Estimates, from a fitted model

Table. ML-estimated formation enthalpy per atom [eV/atom].
Mo0.32Ni2.68 | -0.04
ZrFe2Si | -0.52
RbGeNO | -1.20
Re2.1Ba0.9N1.098 (P6322, hexagonal) | -0.29
InCo3 | 0.02
Pbca RuBr4 | -0.39
Ca3Si2Co | -0.53
As7Cu6Se23 | -0.11
LuZn12 | -0.20
Ta1.8Mo0.2H0.94 | -0.15
FeSe0.178S0.712 | -0.51
Zr0.1913Sc0.5737Al2 | -0.50
Fe2CuSi | -0.17
GaCr2 | -0.06
C0.96N0.04I | 0.40
Ti2Al | -0.31
CdSeO4 | -1.09
GdHg3F9 | -2.40
Ni0.06Mg0.94O | -2.98
Zr7Cu | -0.09
CuPd2 | -0.08
Pt(SO4)2 | -1.08
AlBSe | -0.55
ZnSiS3 | -0.90
Ga9Pd2 | -0.29
MoS | -0.69
Ga3CNCl10 | -1.02
La2Zn3N4 (P21/c, monoclinic) | -0.84
Hf0.828Zr0.092Se | -1.34
Y2Pd7 | -0.79
BaAlGeO4F | -3.08
BeZn3RuS6 | -0.85